Output of a DFT surrogate for materials that may not exist

Formula  Space group  System  Functional  Result
Nb$_3$Si$_2$C  P4$_1$32  (310)-oriented surface  ML-r2SCAN+rVV10  work function 4.10 eV
TiC  Fm-3m  -  ML-r2SCAN, quasi-harmonic to first order  mean linear thermal expansion at 300 K by r2SCAN 6.0 10⁻⁶/K
LiTiSr$_6$  P4/mmm  (101)-oriented surface  ML-r²SCAN  work function 2.64 eV
arsenic(II) sulfide (AsS)  Fm-3m  (311)-oriented surface  ML-r2SCAN+rVV10  surface energy 0.18 J/m²